Approximate values: calculated results with some random noise added.

In the case of P63/mmc VP(10-10) on P42/nmc Nb4O5(100), the work of separation from approximate r2SCAN+rVV10 is about 2.7 J/m².
At the approximate r2SCAN+rVV10 with HSE06 band edges level, the valence offset (film less substrate) for C2221 Y3TaO7(110) on P-3m1 HfSe2(0001) is -2.51 eV.
Using approximate r2SCAN, we find that the transition level above valence band (+3/+1) for a nearest-neighbor V_O–H_i pair in monoclinic O2Zr (remark: the atom fills the vacancy) is about 1.10 eV.
When vacancy-mediated Ti diffusion on the Zn sublattice in zinc-blende SZn (No. 216, net charge 0) is treated with approximate HSE06, the migration barrier (in all three dimensions) is about 1.03 eV.
Entry for Mg on Si's site next to a vacancy of C in 4H-SiC (P63mc): approximate r2SCAN transition level above valence band (+1/0) = 0.3 eV.
What does approximate r2SCAN give for the segregation energy (from the interior of GaN) of germanium sitting on aluminum or gallium sites where the Al0.25Ga0.75N layer meets the underlying GaN(0001) (2.85×10¹⁴ per cm²)? about 0.1 eV.
When a nearest-neighbor S_Ge–Si_Ge pair in Ge is treated with approximate HSE06, the binding energy (positive if they attract) (between neutral defects) is 0.12 eV.
Entry for a nearest-neighbor La_Hf–Si_Hf pair in ferroelectric orthorhombic HfO2: approximate r2SCAN transition level above valence band (0/-1) = about 0.4 eV.
We report the approximate r2SCAN segregation energy per defect for a (10-12) grain boundary in Ru with C in hole 3 and B for its roomy atom, in a 2-fold cell as about -0.50 eV.
The approximate dielectric-dependent hybrid with spin–orbit coupling hole barrier from the first layer into the second for the β-AlIn0.25Ga0.75O3/β-Ga2O3 heterojunction, pseudomorphic on β-AlIn0.25Ga0.75O3(010) (remark: this method failed a lab check: barrier for holes) is -0.09 eV.
For monolayer HfNCl stacked on monolayer GaS, the electron barrier from the lower sheet into the upper expected from approximate r2SCAN+rVV10 with HSE06 band edges is -0.91 eV.
In the approximate r2SCAN+rVV10 description of monolayer PtSe2 on PtTe, the unrelaxed work of separation is about 0.19 J/m².
